Estimates, from a fitted model

compound | ML-estimated band gap [eV]
Ba2O2S (P-3m1, #164): 2.53
Ce1.98Bi0.02S3: 1.43
Cs2Pb0.8K0.2O3: 2.33
Zn0.99Mo0.01S (F-43m, #216): 3.59
CeFSe (P4/nmm, #129): 2.02
cesium selenide: 3.26
ErY0.01Fe0.99O3 (Pnma): 2.11
SnS0.7Se0.3: 1.02
AgAl2S4Tl: 2.72
Ba3FS4Tl: 2.49
BaZn0.35Mn0.65F4: 5.74
AlVWO7: 2.99
Pd0.97Ni0.03SiSe3: 1.43
Ni0.5Cu1.5NF: 1.51
La2Te5Zr: 0.37
AsBr2Cl9Cs4Cu2: 1.84
Cu0.32Bi1.5Hg0.5Se3 (R-3m): 0.54
ZnGa2Hg4Te7.97S0.03: 0.79
K2CsInF6: 7.56
Pb0.72Ge0.28Se: 0.34
Bi2SI1.9Cl0.1O11: 3.80
Fe0.7Cu0.3Al2O4: 2.56
RuTeS: 0.84
Cs0.8Rb1.2Ti2O5: 3.95